# Properties predicted by machine learning for materials that may not exist (not simulated directly)

Ba3SrSnRh (space group P-1) was studied in ML-r2SCAN meta-GGA, where its heat of formation equals -0.4 eV per atom.
Pbcn V2C(110) on P42/nmc ZrO2(001) was studied in ML-r2SCAN+rVV10 (remark: this method failed a lab check), where its work of separation W_sep equals 2.9 J/m2.
Within ML-HSE06 hybrid DFT, K3YSb2O6 (space group P-3m1) is found to have a clamped-ion dielectric permittivity ε(∞) of 3.3.
ZrTe2/1L-BiOI was studied in ML-r2SCAN+rVV10 with HSE06 band edges (remark: this method failed a lab check), where its Schottky barrier Φn equals 0.2 eV.
ScIrPt3 (space group Pca21) was studied in ML-r2SCAN meta-GGA, where its compression modulus equals 238 GPa.
Within ML-PBEsol+U, orthorhombic Nd2NiO4 (space group Cmce) (remark: without LO-TO splitting) is found to have a highest Γ-point phonon frequency of 709 cm^-1.
Within ML-r2SCAN+rVV10, CsHg2Br4 (space group P-1) is found to have an effective mass of a hole (m*h) of 2.0 m_e.
TlAlP2 (space group Ia-3d) was studied in ML-r2SCAN meta-GGA, where its estimated VBM–CBM gap equals 0.4 eV.